Estimates from a network trained on simulations for materials that may not exist (not first-principles results).

| crystal | space group | theory | formation energy per atom [eV per atom] |
|---|---|---|---|
| C1 Pt1 Y3 | Pm-3m | ML-r²SCAN+rVV10 | -0.7 |
| As2 Sr1 Zn2 | P-3m1 | ML-r²SCAN+rVV10 | -0.8 |